Surrogate-model predictions

{"formula": "CuAu-I ordered InGaAs2", "case": "C at an In site next to Ge on the Ga site, an ordered alloy", "xc": "estimated HSE06", "remark": "shallow levels aren't counted", "energy of the +1/0 transition above the valence band top [eV]": 0.61}